Rough figures, taken from calculations and perturbed at random.

The approximate r²SCAN+rVV10 with HSE06 band edges prediction for the CBO (LaOI − PtSe2) of 1L-LaOI/1L-PtSe2 is about 1.38 eV.
Result for perovskite YScO3(110)/monoclinic Nb2O5(100), approximate r²SCAN+rVV10 with HSE06 band edges level, CBO (YScO3 − Nb2O5): about 2.45 eV.
The approximate DFT-HSE06 data give the (+1/0) level's depth below the conduction band minimum for N_O–Cl_O in monoclinic Ga2O3 as 2.35 eV.
Evaluating the migration energy barrier along the [0 0 1] direction for Mo interstitial migration in Ga2O3 (C2/m, β-phase, q = +4, unpaired electrons: 2) (remark: r2SCAN's barrier changed by +0.31 eV from the smaller supercell to the larger, so it may not be converged in the cell's size; In r2SCAN a form with the displaced host atom further from the guest, or the host further rearranged, lies up to 0.3 eV below the lowest compact form) with approximate DFT-HSE06 gives about 2.08 eV.
According to approximate DFT-HSE06, the E_bind ((V_O-V_O)[+2] formed from V_O[+1] + V_O[+1], energy cost of separating the pair) for a vacancy of O next to a vacancy of O in rutile SnO2 (P42/mnm) equals about 1.82 eV.
With the approximate DFT-HSE06 functional, the E_bind ((N_O-Ga_i)[+4] formed from N_O[+1] + Ga_i[+3], energy cost of separating the pair) for Ga_i–N_O in monoclinic Ga2O3 (remark: N_O–Ga_i(+4) may not be converged) works out to -0.76 eV.
For the Rh host with Ni solute at T = 450 K, approximate DFT-r2SCAN gives the Gibbs free energy of grain boundary segregation as -0.25 eV.
With the approximate DFT-HSE06 functional, the E_bind (neutral defects, energy cost of separating the pair) for H_i–Al_Zn in InGaZnO4 (P2/m, ordered mixed crystal) works out to about -0.61 eV.
Property: (0/-1) level relative to the valence band maximum; system: Be on B's site next to N on B's site in h-BN (P63/mmc); approximate DFT-r2SCAN value: about 2.8 eV.
According to approximate r²SCAN+rVV10 with HSE06 band edges, the VBO (BiTeBr − GeH) for 1L-GeH/1L-BiTeBr (remark: unreliable, as it has next to no gap; this method failed a lab check: barrier for holes) equals about -1.19 eV.
